Neural-network predictions for real and hypothetical materials

Compound	Symmetry	Theory	Remark	Predicted E_g [eV]
Er₃Co₃NiGe₂	P6̄2m	ML-r2SCAN	4f levels left out	0.00
K14Zn2O9	P-3	ML-r2SCAN	-	1.77
NaLaGa6Si4Pd4	I4/m	ML-r2SCAN	-	0.00
Fe₁₉ScN₅	P4/m	ML-r2SCAN	-	0.00
GeMoO₅	Cc	ML-r2SCAN+rVV10	-	2.52
SrCoMnN₂	C2	ML-r2SCAN	-	0.00
NdScI₃	C2/m	ML-r2SCAN+rVV10	4f levels left out	0.50
MnCo₇	I4/mmm	ML-r2SCAN	-	0.00
Zr₄CuNi₃Ge₂	I222	ML-r2SCAN	-	0.00
NaTlThS₃	Cmcm	ML-r2SCAN+rVV10	-	2.67
Fr₁₂AlSn₃Ge₂B₆	I4/mmm	ML-r2SCAN+rVV10	-	0.27
Pb₂CdI₆	P3̄1m	ML-r2SCAN+rVV10	-	2.62
CPONF₂	P2₁/c	ML-r2SCAN+rVV10	-	5.46
KGa2O3(OH)	Cm	ML-r2SCAN+U	-	3.70
Sc₆AgGa₂	P4₂/mnm	ML-r2SCAN	-	0.00
CaLaGa₃Cu₂	P6₃/mcm	ML-r2SCAN	-	0.00